{"formula": "rhombohedral Zr9Sc21Ti8C35N", "sg": "R3", "xc": "ML-PBEsol", "bulk modulus B_0 [GPa]": 187}
{"formula": "monoclinic Ru(TeO3)2", "sg": "P21/c", "xc": "ML-r2SCAN", "bulk modulus B_0 [GPa]": 32.9}
{"formula": "trigonal ZnAlSnSb3", "sg": "P3m1", "xc": "ML-r2SCAN", "bulk modulus B_0 [GPa]": 48.7}
{"formula": "ScAlAg", "sg": "P-62m", "xc": "ML-r2SCAN", "bulk modulus B_0 [GPa]": 94}
{"formula": "Al2Ga2Sb2S9", "sg": "Pbam", "xc": "ML-r2SCAN", "bulk modulus B_0 [GPa]": 29.1}
{"formula": "orthorhombic K2Te3", "sg": "Cmc21", "xc": "ML-r2SCAN", "bulk modulus B_0 [GPa]": 14.9}
{"formula": "cubic Mg2Pt6B", "sg": "Fm-3m", "xc": "ML-r2SCAN", "bulk modulus B_0 [GPa]": 204}
{"formula": "Ti2IrPdCu2Al2", "sg": "P2/m", "xc": "ML-r2SCAN", "bulk modulus B_0 [GPa]": 175}
{"formula": "tetragonal Pt2TiS6", "sg": "I4/mmm", "xc": "ML-r²SCAN+rVV10", "bulk modulus B_0 [GPa]": 53}
{"formula": "Zr11Po3Sb20", "sg": "F-43m", "xc": "ML-r2SCAN", "bulk modulus B_0 [GPa]": 72}
{"formula": "AlIn12Cu8Sn3", "sg": "P-43m", "xc": "ML-r2SCAN", "bulk modulus B_0 [GPa]": 72}
{"formula": "orthorhombic TiIrSb", "sg": "Pnma", "xc": "ML-r²SCAN+rVV10", "bulk modulus B_0 [GPa]": 178}